Estimates for ideal, clean interfaces

Within surrogate r2SCAN+rVV10, the Pb(001)/SiO2(101) (α-cristobalite type) interface (remark: this method failed a lab check: a work of adhesion's change between two substrates) is found to have an interface separation energy of 0.2 J m-2.
Within surrogate r2SCAN+rVV10, cubic Ir3Ge7(100) deposited on tetragonal CoPt(001) is found to have a work of separation per unit area of 3.7 J m-2.
cubic CuAu3(111) deposited on cubic ScPt3(111) was studied in surrogate r2SCAN+rVV10, where its work of separation per unit area equals 3.4 J m-2.
cubic V(110) deposited on orthorhombic LaAsTe(100) was studied in surrogate r2SCAN+rVV10 (remark: this method failed a lab check: work of separation), where its work of separation per unit area equals 2.4 J m-2.
Within surrogate r2SCAN+rVV10, tetragonal AgInSe2(110) deposited on cubic Cs2PbCl6(110) is found to have a work of separation per unit area of 0.2 J m-2.
Within surrogate r2SCAN+rVV10, the TiAl(101)/Ga2O3(100) (β-gallia type) interface (remark: this method failed a lab check: a work of adhesion's change between two substrates) is found to have an interface separation energy of 1.3 J m-2.
Within surrogate r2SCAN+rVV10, cubic MgTe2(110) deposited on cubic InP(110) is found to have a work of separation per unit area of 0.6 J m-2.
Within surrogate r2SCAN+rVV10, the Mg(0001)/rock salt-type ZrN(001) interface (remark: this method has passed no lab check, and failed one on pairs that react) is found to have an interface separation energy of 1.3 J m-2.
Within surrogate r2SCAN+rVV10, TiSi2(001) [Fddd] deposited on tetragonal CuAu(110) is found to have a work of separation per unit area of 2.8 J m-2.
cubic YPd3(100) deposited on tetragonal TaRu(101) was studied in surrogate r2SCAN+rVV10, where its work of separation per unit area equals 4.1 J m-2.
TaN(11-20) [P-6m2] deposited on orthorhombic YScO3(001) was studied in surrogate r2SCAN+rVV10 (remark: this method failed a lab check: work of separation), where its work of separation per unit area equals 1.9 J m-2.
Within surrogate r2SCAN+rVV10, cubic TiC(100) deposited on tetragonal InGaAs2(112) [zincblende (110)] (remark: this method failed a lab check: work of separation) is found to have a work of separation per unit area of 0.8 J m-2.
Within surrogate r2SCAN+rVV10, hexagonal AlB2(0001) deposited on orthorhombic ScAlO3(001) (remark: this method failed a lab check: work of separation) is found to have a work of separation per unit area of 1.6 J m-2.
Within surrogate r2SCAN+rVV10, monoclinic Ir4Si5(001) deposited on monoclinic Ca3WO6(001) (remark: this method failed a lab check: work of separation) is found to have a work of separation per unit area of 2 J m-2.
Within surrogate r2SCAN+rVV10, orthorhombic ZrPtGe(001) deposited on trigonal NiTe2(0001) is found to have a work of separation per unit area of 1.7 J m-2.
Within surrogate r2SCAN+rVV10, the Ag(111)/K-terminated cubic perovskite-type KMgF3(001) interface (remark: this method failed a lab check: a work of adhesion's change between two substrates) is found to have an interface separation energy of 0.3 J m-2.
Within surrogate r2SCAN+rVV10, monoclinic Al2O3(100) deposited on cubic LiAlGe(110) is found to have a work of separation per unit area of 0.5 J m-2.
orthorhombic CuTe(001) deposited on tetragonal Nb5Se4(100) was studied in surrogate r2SCAN+rVV10, where its work of separation per unit area equals 0.2 J m-2.
Within surrogate r2SCAN+rVV10, hexagonal BaAg5(10-10) deposited on cubic Ac(111) is found to have a work of separation per unit area of 2 J m-2.
Pnma TiSi(001) on Fm-3m ErSb(100) was studied in surrogate r2SCAN+rVV10, where its work of separation per unit area equals 1.5 J m-2.
cubic VIr3(110) deposited on tetragonal Hf3Te2(001) was studied in surrogate r2SCAN+rVV10, where its work of separation per unit area equals 1.9 J m-2.
cubic NbN(100) deposited on cubic PmPo(100) was studied in surrogate r2SCAN+rVV10, where its work of separation per unit area equals 1.6 J m-2.
Within surrogate r2SCAN+rVV10, tetragonal CaCrO4(100) deposited on monoclinic NdPO4(001) is found to have a work of separation per unit area of 1.1 J m-2.
Within surrogate r2SCAN+rVV10, monoclinic Ta2Se3(10-1) deposited on SiO2(001) [I-42d] (remark: this method failed a lab check: work of separation) is found to have a work of separation per unit area of 0.9 J m-2.